Machine-learned estimates follow: all values approximate what the named method would give, and none is a calculation or measurement. Some random noise has been added.

Estimated E_bind (energy released on pairing) for neutral defects for the tantalum–vacancy complex (Ta_Ga–V_As) in CuAu-I ordered InGaAs₂ (an ordered alloy) (ML-estimated HSE06): about 0.1 eV.
For the pairing energy for neutral pair from neutral constituents (energy released on pairing) of the S_i-Re_Ga complex in GaP, ML-estimated HSE06 yields 1.1 eV.
At the ML-estimated HSE06 level, the Eb for neutral defects (positive = bound) for a complex of a palladium dopant on a zirconium site and a tantalum dopant on a zirconium site (Pd_{Zr}–Ta_{Zr}) in monoclinic zirconia (P2_1/c) is 3.8 eV.
As for the S–Co complex (S_N–Co_i) in h-boron nitride (P63/mmc, #194), the association energy (neutral pair from neutral constituents, energy released on pairing) with ML-estimated HSE06 comes out at 2.16 eV.
In the ML-estimated HSE06 description of the Be-O pair (Be_Ga–O_P) in 3C-gallium phosphide, the binding energy (positive if they attract) (between neutral defects) is 2.31 eV.
If ML-estimated HSE06 is used for oxygen at an interstitial site next to bismuth replacing sulfur in 2H-WS₂ (P6₃/mmc, #194), the resulting binding energy for neutral pair from neutral constituents (positive if bound) is 0.1 eV.
Method: ML-estimated HSE06; property: E_b for neutral defects (energy cost of separating the pair); structure: F on O's site next to Ta on Ge's site in alpha-quartz GeO2 (P3121); value: 0.8 eV.
We consider a single Si atom replacing S and Fe at a site normally held by W in adjacent positions in the monolayer WS2 lattice, for which the ML-estimated HSE06 pairing energy (isolated neutral defects minus neutral pair, positive if bound) is 1.7 eV.
For the S_N-Te_N complex in gallium nitride (GaN), we find the ML-estimated HSE06 pairing energy (positive = bound) for neutral defects to be 0.03 eV.
For a system consisting of a vacancy of O next to Mo on Ge's site in rutile GeO2 (P42/mnm), the ML-estimated HSE06 association energy (positive = bound) for neutral defects is about 1.2 eV.
Based on ML-estimated HSE06, the binding energy of the complex for neutral pair from neutral constituents (positive if bound) for Au on Al's site next to Si on La's site in rhombohedral LaAlO3 (R-3c) is estimated at 4.16 eV.
ML-estimated HSE06 puts the Eb for neutral defects (positive if bound) for As on Mg's site next to interstitial Zn in MgO (Fm-3m) at 4.5 eV.
For the binding energy (positive if they attract) (between neutral defects) for a nearest-neighbor Hf_{i}–Bi_{Zn} pair in ZnO (zinc oxide), the ML-estimated HSE06 value is about 1.3 eV.
